# Approximate values from a learned model for possibly hypothetical materials

At the ML-r2SCAN+rVV10 level, hexagonal Cl$_9$Os$_2$Rb$_3$ (No. 194) shows a hole effective mass m$_p$* of 4.8 m0. At the ML-r2SCAN+rVV10 level, SnH5C2SbO3 (Cc) shows a hole effective mass m$_p$* of 2.51 m0. At the ML-r2SCAN+rVV10 level, trigonal CdMg$_2$S$_2$Te (No. 164) shows a hole effective mass m$_p$* of 0.60 m0. At the ML-r²SCAN level, monoclinic InLa$_2$O$_6$Y (No. 14) shows a hole effective mass m$_p$* of 2.13 m0. At the ML-r2SCAN+rVV10 level, Ca3GaAs3 (Cmce) shows a hole effective mass m$_p$* of 0.64 m0. At the ML-r²SCAN level, monoclinic Ca$_2$O$_8$Zr$_3$ (No. 12) shows a hole effective mass m$_p$* of 3.6 m0. At the ML-r2SCAN+rVV10 level, monoclinic Dy$_3$NTe$_3$ (No. 14) shows a hole effective mass m$_p$* of 0.44 m0. According to ML-r²SCAN, W3Si2O13 (R-3) has a hole effective mass m$_p$* of 6.1 m0. At the ML-r²SCAN level, trigonal Ba$_6$Ca$_4$O$_{25}$V$_6$ (No. 147) shows a hole effective mass m$_p$* of 13.2 m0. According to ML-r2SCAN+rVV10, Sn6MoO6(BO3)2 (P-4m2) has a hole effective mass m$_p$* of 2.43 m0. At the ML-r2SCAN+rVV10 level, orthorhombic As$_{12}$Cu$_3$FrGa$_2$K$_2$ (No. 51) shows a hole effective mass m$_p$* of 0.64 m0. According to ML-r2SCAN+rVV10, monoclinic Ce$_2$CuP$_4$S$_{12}$Zn (No. 9) has a hole effective mass m$_p$* of 14.5 m0. According to ML-HSE06 with spin-orbit coupling where it matters, averaged at 300 K, over all directions, trigonal As$_2$CeLiZn (No. 156) has an average hole effective mass (HSE06) of 2.02 m0. At the ML-r2SCAN+rVV10 level, triclinic C$_8$H$_{11}$BO$_4$ (No. 2) shows a hole effective mass m$_p$* of 6.0 m0. At the ML-r2SCAN+rVV10 level, triclinic Cl$_6$HOs (No. 2) shows a hole effective mass m$_p$* of 4.8 m0. At the ML-r²SCAN level, Tb5O4(SeO3)2Cl3 (C2/m) shows a hole effective mass m$_p$* of 4.0 m0.